ML estimates for known or invented materials

- monoclinic C12H17N3O2S [Pc, no. 7]: ML-r2SCAN+rVV10 bulk modulus 12 GPa
- orthorhombic MgMo2B6 [Immm, no. 71]: ML-r2SCAN meta-GGA bulk modulus 243 GPa
- Sc8TcCu2 [Cmce]: ML-r2SCAN meta-GGA bulk modulus 75 GPa
- monoclinic Sr2P3Se [C2/c, no. 15]: ML-r2SCAN meta-GGA bulk modulus 44 GPa
- rhombohedral YIn2GdO6 [R3, no. 146]: ML-r2SCAN meta-GGA bulk modulus 153 GPa
- trigonal Ag2CuTc2 [P-3m1, no. 164]: ML-r2SCAN+U bulk modulus 154 GPa
- monoclinic CaNiF5 [C2/c, no. 15]: ML-r2SCAN meta-GGA bulk modulus 73 GPa
- Ca2PrPd3 [Cmmm]: ML-r2SCAN+rVV10 bulk modulus 64 GPa
- monoclinic PdO(SO4) [C2/c, no. 15]: ML-r2SCAN+U bulk modulus 59 GPa
- tetragonal Y2Mn6Fe4Si12Ni3Ir3 [P-4m2, no. 115]: ML-r2SCAN meta-GGA bulk modulus 155 GPa
- monoclinic SnSc6Se5 [C2/m, no. 12]: ML-r2SCAN meta-GGA bulk modulus 82 GPa
- Cs11Li5Ba14V6 [F-43m]: ML-r2SCAN meta-GGA bulk modulus 9 GPa